ML-r2SCAN meta-GGA gives Ti3NbMo4 (Pmmm, no. 47) a bulk modulus B of 192 GPa.
ML-r2SCAN meta-GGA gives YNi6Pt6 (Pm-3m, no. 221) a bulk modulus B of 202 GPa.
ML-r2SCAN meta-GGA predicts that Sc3Co2Ge3 (Cmcm) has a bulk modulus B of 112 GPa.
ML-r2SCAN meta-GGA predicts that K4La2Zr2SnO10 (P-1) has a bulk modulus B of 71 GPa.
ML-r2SCAN meta-GGA gives NaYMnO4 (Pbcm) a bulk modulus B of 119 GPa.
ML-r²SCAN+rVV10 predicts that C8H24Br3N4O4Mn (C2, no. 5) has a bulk modulus B of 16 GPa.
ML-r2SCAN meta-GGA predicts that BaCrNiP2 (I-4m2, no. 119) has a bulk modulus B of 71 GPa.
ML-r2SCAN meta-GGA gives Y3MgCuNi2In2 (Amm2, no. 38) a bulk modulus B of 82 GPa.